We used a machine-learned model to estimate what the named method would give for every value below; these are not calculations or measurements. Some random noise has been added.

With the ML-predicted HSE06 functional, the total association energy (energy released when the vacancy and all dopants come together, all species neutral) for a vacancy decorated with three In and one P on adjacent substitutional sites in germanium works out to 4.4 eV.
The ML-predicted HSE06 prediction for the binding energy (positive if they attract) (between neutral defects) of the Pt-Zn pair (Pt<sub>Ge</sub>–Zn<sub>i</sub>) in zincblende Si<sub>0.5</sub>Ge<sub>0.5</sub> (an ordered alloy) is 1.6 eV.
The binding energy Eb for neutral pair from neutral constituents (positive means attraction) obtained with ML-predicted HSE06 for the tungsten-zinc pair (W_i–Zn_i) in zinc-blende Si0.5Ge0.5 (F-43m, No. 216, alloy in an ordered configuration) is about 0.77 eV.
The table lists the ML-predicted HSE06 neutral-interstitial binding energy for a single Co interstitial bound to the CV complex in elemental silicon-I as about 4.38 eV.
